Properties predicted by machine learning for materials that may not exist (not simulated directly)

1. Ag2GaY8 in Pm: ML-DFT (r2SCAN) (remark: probably metallic, and in good metals electrons carry most of the heat) κ_ph,min 0.483 W/(m·K)
2. I4/mmm In(101)/C2/m AlNbO4(001) junction: ML-r2SCAN+rVV10 interface dipole barrier 0.20 eV